| crystal | symmetry | case | functional | remark | result |
|---|---|---|---|---|---|
| tetragonal Ni2Pd5 | #139 | - | ML-r2SCAN | - | universal anisotropy index 0.86 |
| Y3Mn4GeSe14 | P-3m1 | - | ML-r2SCAN+rVV10 | - | reflectance (450 nm) 34.6 % |
| LiAu(IO3)4 | P1 | - | ML-r2SCAN | - | Poisson ratio 0.239 |
| C12H24B2F8Rb5NdO21 | R32 | - | ML-r2SCAN+rVV10 | - | distance to the next valence band 0.001 eV |
| cubic Hf3Ru4Sn4 | #217 | - | ML-r2SCAN | - | plasmonic quality −ε1/ε2 at 633 nm 0.02 |
| rhombohedral titanium disulfide | #166 | arsenic substituting for sulfur, growth conditions giving the lowest defect formation energy | ML-r2SCAN+rVV10 with HSE06 band edges | further charges may be stable | formation energy with Fermi level at valence band top (charge 0) 1.50 eV |
| triclinic Nd5Se2S3F5 | #2 | T = 300 K | ML-r2SCAN | - | frequency below which heat is carried (50%) 45.1 cm-1 |
| hexagonal W3OsSe8 | #187 | - | ML-r2SCAN+rVV10 and r2SCAN | - | size of hydrostatic d 0.03 pC/N |
| tetragonal SrLa14Ga2Cu7Bi | #119 | - | ML-r2SCAN | - | states at Fermi level 0.96 per eV per atom |
| rhombohedral Sc3YO6 | #148 | T = 300 K | ML-r2SCAN | - | lattice thermal conductivity 8.8 W/(m K) |
| tetragonal Lu2Ta3C4 | #139 | - | ML-r2SCAN | - | Young's modulus 332 GPa |
| triclinic C10H10YCl3CuF4V2S2 | #2 | - | ML-r2SCAN+rVV10 | - | hole density of states mass 12.4 m_e |
| rhombohedral ZnCrZr(PO4)3 | #161 | - | ML-r2SCAN+U | - | elastic constant (C12) 110 GPa |
| orthorhombic SrTa9Ga3Si5 | #65 | - | ML-r2SCAN | - | Young's modulus 221 GPa |
| orthorhombic Pd6CoAu | #65 | - | ML-r2SCAN | - | rms Fermi velocity 4.23 ×10⁵ m/s |
| orthorhombic TiSnSe3 | #62 | T = 300 K | ML-r2SCAN | - | frequency below which heat is carried (50%) 36.1 cm-1 |
| cubic BaOs4P12 | #204 | - | ML-r2SCAN | - | vibrational free energy (1000 K) -259 meV/atom |
| HoBr3 | P63/m | interstitial Ho | ML-r2SCAN+rVV10 with HSE06 band edges | further charges may be stable; 4f levels left out | transition level below conduction band (+1/0) 0.49 eV |
| orthorhombic RbAl2In2N3 | #71 | - | ML-r2SCAN+rVV10 | - | density 4.87 g/cm³ |
| Pr2ZrO5 | Pnma | at 300 K | ML-r2SCAN | - | frequency below which heat is carried (90%) 155 cm-1 |
| rhombohedral K3NbPo3Se | #160 | - | ML-r2SCAN+rVV10 shifted to the HSE06 gap | - | birefringence at long wavelengths 0.167 |
| RbLi3SiO4 | I4/m | - | ML-DD-r2SCANH | - | excess of the least direct gap over the band gap by DD-r2SCANH 0.146 eV |
| KCaNb2O6F | Imma | - | ML-r2SCAN | - | predicted least direct gap 3.34 eV |
| monoclinic Ra2LaSbO6 | #12 | - | ML-HSE06 | - | birefringence 0.012 |